Compound	Symmetry	Theory	R (below E$_{g}$)
Ba$_{2}$MgGa$_{2}$O$_{6}$	R$\bar{3}$m	ML-r²SCAN	0.093
MnZrY$_{2}$B$_{2}$S$_{9}$	Imm2	ML-HSE06	0.200
strontium titanium oxide SrTi$_{4}$O$_{8}$	C2/m	ML-HSE06	0.123
B$_{8}$SbAs$_{5}$P$_{2}$	Pm	ML-r²SCAN and PBEsol+U	0.274
VSiF$_{6}$	R$\bar{3}$	ML-HSE06	0.0319
RbGa(CO3)F	P-62m	ML-r²SCAN	0.0501
ordered Cs$_{0.75}$Rb$_{2.25}$LaCl$_{6}$	R$\bar{3}$	ML-HSE06	0.0491
AgSiF6	Cmm2	ML-r²SCAN and HSE06	0.0472